All results below come from a machine-learned surrogate that estimates what the named method would give; none is a calculation or measurement. Some random noise has been added.

Next is the Zn_i defect at the buried interface of YRh5-covered Si(110) (remark: an idealized interface), where ML-predicted r2SCAN puts the interface segregation energy (lowest-energy interface site minus semiconductor bulk site) at -3.4 eV.
Entry for substitutional P at the Ni2Ge/Ge(001) interface (remark: an idealized interface): ML-predicted r2SCAN interface segregation energy (referenced to the dopant inside the semiconductor, negative if the best interface site attracts it) = -1.5 eV.
According to ML-predicted r2SCAN, the segregation energy per atom (most stable interface position minus a position inside the semiconductor) for the Nb_i defect at the Mo8P5/Si(111) interface (remark: an idealized interface) equals -2.4 eV.
For a system consisting of one S atom in an interstitial position where Mo3Ge meets SiGe(110) (remark: an idealized interface), the ML-predicted r2SCAN interfacial segregation energy (energy at the preferred interface site, taking the semiconductor interior as zero) is -1.97 eV.
Next is one Mn atom in an interstitial position at the junction of Tl (hcp) and Ge(001) (remark: an idealized interface), where ML-predicted r2SCAN puts the best-site segregation energy (interface minus semiconductor interior) at -1.5 eV.
Using ML-predicted r2SCAN, we find that the interfacial segregation energy for the ScGe/SiGe(110) heterointerface hosting one Cr atom in an interstitial position (remark: an idealized interface) is -1.2 eV.
In ML-predicted r2SCAN, the interface segregation energy (lowest-energy interface site minus semiconductor bulk site) associated with vanadium at an interstitial site placed at the VNi2-on-Ge(001) interface (remark: an idealized interface) is about -2.8 eV.
ML-predicted r2SCAN puts the segregation energy (dopant energy at the best interface site minus that inside the semiconductor) for interstitial Na at the interface of Sr5Ge3 (relaxed from COD 8101451) on Ge(110) (remark: an idealized interface) at -0.35 eV.
The ML-predicted r2SCAN number for the segregation energy (dopant energy at the best interface site minus that inside the semiconductor) of the CaAl2/Si(111) heterointerface hosting the Se_Si substitutional defect (remark: an idealized interface) is -2.2 eV.
In ML-predicted r2SCAN, the segregation energy per atom (most stable interface position minus a position inside the semiconductor) associated with an interface between YGe (CrB type) and Si(110) containing a substitutional Sn atom (remark: an idealized interface) is -0.2 eV.
Method: ML-predicted r2SCAN; property: bulk-to-interface segregation energy; structure: one Se atom in place of a host Ge atom at the interface of Ge(111) with an overlayer of Gd5Si3 (remark: an idealized interface); value: -4.66 eV.
Q: What is the ML-predicted r2SCAN dopant segregation energy for one Al atom in place of a host Ge atom at the interface of Ge(110) with an overlayer of TaSi2 (CrSi2 type) (remark: an idealized interface)? A: -0.4 eV.
The value we adopt for the ML-predicted r2SCAN segregation energy (best interface site versus semiconductor bulk, negative values favour pile-up) of the RhGe (MnP type)/Si(001) interface with the Sc interstitial (remark: an idealized interface) is -3.17 eV.
Q: What is the ML-predicted r2SCAN minimum segregation energy (interface minus semiconductor interior, at the most favourable site) for an interstitial Co atom in the interfacial region of amorphous SnO2/Si(001) (remark: an idealized interface; a learned potential made the glass)? A: -0.48 eV.
Q: What is the ML-predicted r2SCAN interface segregation energy (referenced to the dopant inside the semiconductor, negative if the best interface site attracts it) for a substitutional P atom at the interface of amorphous Y0.9Hf0.1O1.55 on SiGe3(001) (remark: an idealized interface; a learned potential made the glass)? A: -0.28 eV.
[ML-predicted r2SCAN] The interfacial dopant segregation energy for substitutional Te on the Si site at the interface of alpha-FeSi2 (tetragonal) on Si(001) (remark: an idealized interface) is -1.9 eV.
ML-predicted r2SCAN | As on the Si sublattice at the interface of Hf5Ge3 (Mn5Si3 type) on Si(111) (remark: an idealized interface) | segregation energy | about -1.0 eV
As for Zr3Si2 on Ge(111) with one N atom in an interstitial position at the interface (remark: an idealized interface), the segregation energy (final minus initial energy as the dopant leaves the semiconductor interior for the best interface site) with ML-predicted r2SCAN comes out at -3.3 eV.
